At the ML-DFT-r2SCAN level, monoclinic Sc₆As₃SeS₂ (#12) shows a shear elastic modulus of 63 GPa.

At the ML-DFT-r2SCAN level, K3Ni4Sb4 (I-43m) shows a shear elastic modulus of 30 GPa.

At the ML-DFT-r2SCAN level, orthorhombic Rb₂Hf₉HgN₉ (#63) shows a shear elastic modulus of 71 GPa.

At the ML-DFT-r2SCAN level, tetragonal Cu₂GeTe₆ (#136) shows a shear elastic modulus of 20 GPa.

At the ML-r2SCAN+rVV10 level, rhombohedral Sr₆Ga₂B₂Se₅ (#166) shows a shear elastic modulus of 30 GPa.

At the ML-r2SCAN+rVV10 level, Cs2CoS2 (Ibam) shows a shear elastic modulus of 9 GPa.

At the ML-DFT-r2SCAN level, tetragonal ZrMnGe (#139) shows a shear elastic modulus of 74 GPa.

At the ML-r2SCAN+rVV10 level, trigonal Ba₃In₆As₆Pt₄Rh₂ (#164) shows a shear elastic modulus of 34 GPa.